amorphous GeO₂–In₂O₃–La₂O₃ (61.1 mol% GeO₂, 22.2 mol% In₂O₃, 16.7 mol% La₂O₃); ML-r2SCAN with HSE06's shift (remark: a learned potential made the glass; this method failed a lab check); predicted E_Tauc 3.78 eV
amorphous BaO–GeO₂–Y₂O₃–Bi₂O₃ (48.4 mol% BaO, 41.8 mol% GeO₂, 5.5 mol% Y₂O₃, 4.4 mol% Bi₂O₃); ML-r2SCAN with HSE06's shift (remark: a learned potential made the glass; this method failed a lab check); predicted E_Tauc 4.38 eV
amorphous Sr56Si44 oxide; ML-r2SCAN with HSE06's shift (remark: a learned potential made the glass; this method failed a lab check); predicted E_Tauc 5.65 eV
amorphous Hf₅Se₅₄S₄₁ (at.%); ML-r2SCAN with HSE06's shift (remark: a learned potential made the glass; this method failed a lab check); predicted E_Tauc 1.67 eV
amorphous Si79Mo18B3 oxynitride with 18% N; ML-r2SCAN with HSE06's shift (remark: a learned potential made the glass; this method failed a lab check); predicted E_Tauc 4.02 eV
amorphous GeO₂-TiO₂-ZrO₂ (molar ratio 46:28:26); ML-r2SCAN with HSE06's shift (remark: a learned potential made the glass; this method failed a lab check); predicted E_Tauc 4.54 eV
amorphous Sc₂O₃–CaO–La₂O₃–SiO₂ (42 mol% Sc₂O₃, 33.6 mol% CaO, 10.7 mol% La₂O₃, 13.7 mol% SiO₂); ML-r2SCAN with HSE06's shift (remark: a learned potential made the glass; this method failed a lab check); predicted E_Tauc 5.44 eV
amorphous PbO–Ta₂O₅–TiO₂ (46.7 mol% PbO, 19.8 mol% Ta₂O₅, 33.5 mol% TiO₂); ML-r2SCAN with HSE06's shift (remark: a learned potential made the glass; this method failed a lab check); predicted E_Tauc 3.86 eV
amorphous B₉S₉₁ (at.%); ML-r2SCAN with HSE06's shift (remark: a learned potential made the glass; this method failed a lab check); predicted E_Tauc 2.53 eV
amorphous MgO–SiO₂–TiO₂ (47 mol% MgO, 27 mol% SiO₂, 26 mol% TiO₂); ML-r2SCAN with HSE06's shift (remark: a learned potential made the glass; this method failed a lab check); predicted E_Tauc 4.53 eV
amorphous Sb₁₇Te₃₄S₄₉ (at.%); ML-r2SCAN with HSE06's shift (remark: a learned potential made the glass; this method failed a lab check); predicted E_Tauc 0.89 eV
amorphous Ge₂₇Si₉Te₅₃S₁₁ (at.%); ML-r2SCAN with HSE06's shift (remark: a learned potential made the glass; this method failed a lab check); predicted E_Tauc 0.69 eV
amorphous TeO₂–Nb₂O₅ (87.6 mol% TeO₂, 12.4 mol% Nb₂O₅); ML-r2SCAN with HSE06's shift (remark: a learned potential made the glass; this method failed a lab check); predicted E_Tauc 3.55 eV
amorphous Si₀.₆₃Al₀.₂₇Zr₀.₁O₁.₁₁N₀.₅; ML-r2SCAN with HSE06's shift (remark: a learned potential made the glass; this method failed a lab check); predicted E_Tauc 4.24 eV
amorphous Mo54B29Al17 oxide; ML-r2SCAN with HSE06's shift (remark: a learned potential made the glass; this method failed a lab check); predicted E_Tauc 4.16 eV
amorphous HfO₂–WO₃–Al₂O₃ (71.6 mol% HfO₂, 23.2 mol% WO₃, 5.3 mol% Al₂O₃); ML-r2SCAN with HSE06's shift (remark: a learned potential made the glass; this method failed a lab check); predicted E_Tauc 4.18 eV